Within ML-r²SCAN, cesium cobalt nitride (Cs2CoN) [I4/mcm] is found to have a plasma energy ħω_p of 1.46 eV.
Hf2Sc2Tc intermetallic [R-3] was studied in ML-r²SCAN, where its plasma energy ħω_p equals 2.34 eV.
Ag2TiSbS4 [R-3] was studied in ML-r²SCAN, where its plasma energy ħω_p equals 1.81 eV.
Within ML-r²SCAN, scandium nickel magnesium silicide (ScNiMgSi3) [I4/mmm] is found to have a r2SCAN plasma frequency of 3.64 eV.
TaHg3 intermetallic [Cmmm] was studied in ML-r²SCAN, where its plasma energy ħω_p equals 5.27 eV.
RbY15Zn3Sb3Pd5 [P63mc] was studied in ML-r²SCAN, where its plasma energy ħω_p equals 1.40 eV.
ZrTaGa intermetallic [Fmmm] was studied in ML-r²SCAN, where its plasma energy ħω_p equals 3.57 eV.
Ca2TiSc4Al3 intermetallic [P-4m2] was studied in ML-r²SCAN, where its plasma energy ħω_p equals 1.63 eV.
Hf3Sc8Pt2Rh2 [R-3m] was studied in ML-r²SCAN, where its plasma energy ħω_p equals 2.06 eV.
Se3YRu8P8 [P4/mmm] was studied in ML-r²SCAN, where its plasma energy ħω_p equals 3.00 eV.
Zr4PtZn3 intermetallic [P4/mmm] was studied in ML-r²SCAN, where its plasma energy ħω_p equals 2.63 eV.
Within ML-r²SCAN, LaHf2GeO3 [R-3m] is found to have a plasma energy ħω_p of 2.84 eV.
Mg4Pt4Si3 [C2/c] was studied in ML-r²SCAN, where its plasma energy ħω_p equals 3.30 eV.
Mg9Al4Ni4Ir3 intermetallic [P-43m] was studied in ML-r²SCAN, where its plasma energy ħω_p equals 3.40 eV.
Within ML-r²SCAN, HfPdAl2 intermetallic [P4/mmm] is found to have a plasma energy ħω_p of 5.11 eV.
CaIrCu2 [Pmmn] was studied in ML-r²SCAN, where its plasma energy ħω_p equals 3.64 eV.
Within ML-r²SCAN, Ti6WSc5 intermetallic [Cmmm] is found to have a plasma energy ħω_p of 2.12 eV.
La2Pd2PtRh intermetallic [C2221] was studied in ML-r²SCAN, where its plasma energy ħω_p equals 2.85 eV.
silver zirconium fluoride (Ag4ZrF10) [I4/m] was studied in ML-r²SCAN, where its plasma energy ħω_p equals 0.56 eV.
rhodium silicide (Rh12Si5) [I4/m] was studied in ML-r²SCAN, where its plasma energy ħω_p equals 2.63 eV.
LuNb4Se8 [P63/mmc] was studied in ML-r²SCAN+rVV10, where its plasma energy ħω_p equals 1.52 eV.
Within ML-r²SCAN, Cu4Ag2Pt15 intermetallic [I-43m] is found to have a plasma energy ħω_p of 4.07 eV.
Ga5Cu2Ge5Au8 [Cmmm] was studied in ML-r²SCAN, where its plasma energy ħω_p equals 5.55 eV.
Within ML-r²SCAN, from the Fermi surface, Ba3FeVReO9 [P4mm] is found to have a mean free-carrier plasma frequency ω_pl of 1.35 eV.
Within ML-r²SCAN, Pt2SnP [Pmc21] is found to have a plasma energy ħω_p of 4.18 eV.
Sr10Al6Zn5Au2 intermetallic [Immm] was studied in ML-r²SCAN, where its plasma energy ħω_p equals 2.28 eV.
Within ML-r²SCAN, ordered FeGa1.5Al2.5 [Pc] is found to have a plasma energy ħω_p of 1.96 eV.
Within ML-r²SCAN, Au9Al4Sn5 intermetallic [P-3m1] is found to have a plasma energy ħω_p of 5.84 eV.
CaLa7Ti3Au3N7 [Pmm2] was studied in ML-r²SCAN, where its plasma energy ħω_p equals 2.42 eV.
Within ML-r²SCAN, ZrPtGa2 intermetallic [Pbam] is found to have a plasma energy ħω_p of 2.69 eV.
Cr4WMn3 intermetallic [Amm2] was studied in ML-r²SCAN, where its plasma energy ħω_p equals 2.69 eV.
Within ML-r²SCAN, lanthanum rhodium phosphide (La2Rh7P4) [I4mm] is found to have a plasma energy ħω_p of 2.55 eV.